LiCaN (space group Pnma), (011) slab | ML-r2SCAN | ionisation energy: 2.5 eV
Al2BN3 (space group P21), (100) slab | ML-r2SCAN | ionisation energy: 5.7 eV
zinc(II) sulfide (space group P-3m1), (20-21) slab | ML-r2SCAN+rVV10 | ionisation energy: 6.3 eV
rhenium(III) chloride (space group R-3m), (11-20) slab | ML-r2SCAN | ionisation energy: 6.6 eV